Predictions of a model fitted to DFT (not calculations):

Cs2NaKV2O7 (C2/m, no. 12); ML-r²SCAN shifted to the HSE06 gap; V-number: 31